According to ML-r²SCAN, Ta₂GeC (space group P6₃/mmc, #194) has an interband contribution to ε2 at 2 eV of 21.1. According to ML-r²SCAN, Rb₆V₃Zn₂AgF₁₈ (space group P2/m, #10) has an electron effective mass along [001] of 5.7 m_0. At the ML-r²SCAN+U shifted to the HSE06 gap level, Y2GeO4 (space group Imma) shows a predicted offset of the absorption onset above the band gap of 0.292 eV. At the ML-r²SCAN level, La15Ni7Sb3Pd6Pt3 (space group I4/mmm) shows an elastic constant C12 of 58 GPa. According to ML-r²SCAN, Hf₂Pt₂Cu₂GaAl (space group P4̄m2, #115) has a λ at the reflectance dip of 434 nm. According to ML-r²SCAN, the Y-Ni-Pt compound Y₄NiPt₅ (space group P4/mmm, #123) has a σ_abs/V for a small spherical nanoparticle in water at λ = 700–1350 nm of 5.72 μm²/μm³. At the ML-r²SCAN level, the gadolinium gold nitride Gd₃AuN (space group R3̄c, #167) shows a L* of 70.0. At the ML-r²SCAN + SOC level, ZnBiIO6 (space group P-1) shows an Eg (r2SCAN+SOC) of 2.24 eV. At the ML-r²SCAN shifted to the HSE06 gap level, Sr₄Al₆O₁₂S (space group I4̄3m, #217) shows a photovoltaic efficiency limit of a 0.5 μm film from direct optical transitions of 0.0 %. At the ML-r²SCAN level, the strontium cobalt zinc germanide Sr₃CoZn₃Ge₂ (space group P6̄2m, #189) shows a reflectivity at 550 nm of 53.8 %. At the ML-r²SCAN level, the titanium zinc carbide TiZnC (space group I4̄2d, #122) shows an energy width ΔE of the hyperbolic window of 0.000 eV. At the ML-r²SCAN level, Ga2Ni2AgAu (space group P4/mmm) shows a Drude plasma energy (maximum over directions) of 6.43 eV. According to ML-r²SCAN, the magnesium bismuth sulfide MgBi₂S₄ (space group Fd3̄m, #227) has a T_Debye of 220 K. At the ML-r²SCAN level, Ra(NO3)Cl (space group I-4m2) shows an elastic constant C13 of 21 GPa. According to ML-r²SCAN, YScGe₂O₇ (space group C2, #5) has an electron effective mass including polaronic renormalisation of 0.77 m_0. At the ML-r²SCAN level, LaRu4B4 (space group P42/n) shows a Drude plasma energy (maximum over directions) of 2.45 eV. According to ML-r²SCAN+U+rVV10 shifted to the HSE06 gap, ZnMn3O7 (space group R-3) has a reciprocal dispersive power of 13.5. According to ML-PBEsol, Ni3Hg2Pd10Pt7 (space group P63/mmc) has a saturation magnetization of 0.189 T. At the ML-r²SCAN+rVV10 shifted to the HSE06 gap level, the potassium cadmium scandium bromide KCdScBr₆ (space group P3̄1c, #163) shows an index of refraction at 589 nm of 1.89. According to ML-r²SCAN+rVV10, the tantalum molybdenum iron phosphide TaMoFe₃P₅ (space group R3m, #160) has an energy by which FM order is favored over the best competing order of -20 meV per magnetic atom. At the ML-r²SCAN level, NaPbP₃O₉ (space group P1̄, #2) shows an E_CB2 − E_CB1 of 0.22 eV. At the ML-HSE06 level, In₂Ge₃TeMoO₁₅ (space group P2₁/m, #11) shows a normal-incidence reflectivity from ε∞ of 0.110. At the ML-r²SCAN + SOC level, BaCaZnSbAs (space group Cmc2₁, #36) shows an Eg (r2SCAN+SOC) of 0.41 eV. According to ML-r²SCAN+rVV10 with HSE06 band edges, the v_Te defect in ordered Mg₀.₅Cd₀.₅Te (space group R3m, #160) (in the growth that favours it most) (remark: further charges may be stable) has a ΔEf(q = -1) with the Fermi energy at the VBM of 3.89 eV. According to ML-HSE06, a (100)-oriented C₈H₁₂AlN₂O₄S surface (space group Pmc2₁, #26) (from the bulk band edges) has an electron affinity of 2.22 eV. According to ML-r²SCAN+rVV10 and r²SCAN, the bismuth indium gallium selenide BiIn₂GaSe₆ (space group P2₁/m, #11) has a dimensionless Fröhlich coupling strength for electrons of 0.99. At the ML-r²SCAN+rVV10 level, the thallium telluride TlTe₃ (space group Im3̄m, #229) shows an E of 35.7 GPa. At the ML-HSE06 + SOC level, the ZnSe/Ga₀.₈₁₂₅In₀.₁₈₇₅P heterojunction grown on GaP(001) shows a predicted band gap of ZnSe of 2.27 eV. At the ML-r²SCAN+rVV10 level, C₄H₁₀SrCl₄F₆N₂ (space group C2/c, #15) shows a constant-volume specific heat capacity at 298 K of 0.839 kJ/(kg K). At the ML-r²SCAN level, La4Cu5Ag6Pt5 (space group Amm2) shows a reflectivity at 650 nm of 56.3 %. At the ML-r²SCAN level, the (201) surface of ScHf2Ge2 (space group P4/mbm) shows an isotropic surface stress f (tensile positive) of 1.54 N/m. According to ML-r²SCAN+U, the scandium cobalt molybdenum oxide Sc₂Co₆MoO₁₅ (space group Pc, #7) has a Weiss temperature θW of -13 K.